ML-r2SCAN+rVV10 gives As1 Ba4 O1 Sb1 (I4mm) a predicted energy gap of 0.94 eV.
ML-r2SCAN gives Ca1 O6 Sr1 Ti1 Zr1 (F-43m) a predicted energy gap of 2.92 eV.
ML-r2SCAN predicts that ZrSb (P213) has a predicted energy gap of 0.00 eV.
ML-r2SCAN predicts that Ag1 F12 Ni5 (P-1) has a predicted energy gap of 0.50 eV.
ML-r2SCAN predicts that Hf8Sc6SiSe17S2 (F222) has a predicted energy gap of 0.00 eV.
ML-PBEsol predicts that Pb1 Pt2 Sn1 (P-6m2) has a predicted energy gap of 0.00 eV.
ML-r2SCAN predicts that Ba3 O2 Te1 (I4/mmm) has a predicted energy gap of 2.05 eV.
ML-r2SCAN gives Ge1 S4 Sr3 (P4/mmm) a predicted energy gap of 1.33 eV.